Estimates for ideal, clean interfaces

| crystal | theory | remark | work of separation [J/m²] |
|---|---|---|---|
| tantalum nitride (10-10) (P-62m) on top of cubic MgPd(111) | ML-estimated r²SCAN+rVV10 | - | 3.32 |
| tetragonal BaNb7O9(001) on top of cubic gallium antimonide (100) | ML-estimated r²SCAN+rVV10 | this method failed a lab check: work of separation | 1.12 |
| monoclinic Pd5B2(201) on top of cubic hafnium nitride (100) | ML-estimated r²SCAN+rVV10 | - | 2.82 |
| Imma BaAg2(011) on P42/mnm IrO2(100) | ML-estimated r²SCAN+rVV10 | - | 2.3 |